Surrogate-model predictions for real and hypothetical materials:

Calculations on SrMnCuSe3 (P21/m, No. 11) with ML-r2SCAN+rVV10 yield a predicted electronic band gap of 0.0 eV. With ML-DFT-r2SCAN, we obtain for AuNiV4 (P4/mmm) a predicted electronic band gap of 0.0 eV.